Surrogate-model predictions

P6/mmm ThIr5(0001) on P42/mnm TaO2(110) / ML-r2SCAN+rVV10 / work of separation per unit area 3 J m-2
Fm-3m VN(100) on I-4 Zr3Te(100) / ML-r2SCAN+rVV10 / work of separation per unit area 2.2 J m-2
hexagonal NbB2(10-11) grown on rhombohedral MgCO3(10-14) / ML-r2SCAN+rVV10 (remark: this method failed a lab check: work of separation) / work of separation per unit area 0.5 J m-2
Fm-3m Rb2S(110) on Pnma Ca2GeO4(010) / ML-r2SCAN+rVV10 / work of separation per unit area 0.8 J m-2